Machine-learning estimates, not calculations

Formula; Functional; Remark; Result
NiSb2(101)/ZnTe(110); ML-predicted r2SCAN+rVV10; this method failed a lab check: work of separation; ideal work of separation (W_sep) 0.62 J m⁻²
ZrPtGe(100)/Au(111); ML-predicted r2SCAN+rVV10; -; ideal work of separation (W_sep) 3.28 J m⁻²
Zr(10-10)/BaBr2(001); ML-predicted r2SCAN+rVV10; this method failed a lab check: work of separation; ideal work of separation (W_sep) 0.97 J m⁻²
interface between Pt3Sn(111) and MgB2(10−11) (aluminium diboride structure); ML-predicted r2SCAN+rVV10; this method has passed no lab check, and failed one on pairs that react; separation work 2.88 J m⁻²